Pt5Cu2Sn in Pbam, #55 was studied in ML-r2SCAN, where its daylight through a 10 nm film equals 21.8 %. Tl3IrO4 in I4/mmm, #139 was studied in ML-r2SCAN, where its distance to the next valence band of its spin equals 0.122 eV. Na2ZrN2 in P-3m1 (at 300 K) was studied in ML-r2SCAN, where its median free path (heat carriers) equals 19.8 nm. Th2TiNi3Ge2O13 in Cm, #8 was studied in ML-r²SCAN+U, where its lead of parallel spins over the best other order equals -12 meV per magnetic atom. Within ML-r2SCAN, Ca2FeN2 in I4/mmm, #139 is found to have a widest phonon gap of 203 cm-1. Within ML-r2SCAN, MgTi4Fe5 in P-6m2, #187 is found to have a volume of 14.0 Å³ per atom. Fe3Ta2Mo(AsO4)6 in R3, #146 was studied in ML-r²SCAN+U, where its transverse sound speed equals 2.82 km/s. Mg6NiBi2 in P-62m, #189 was studied in ML-r2SCAN, where its elastic constant (C11) equals 81 GPa.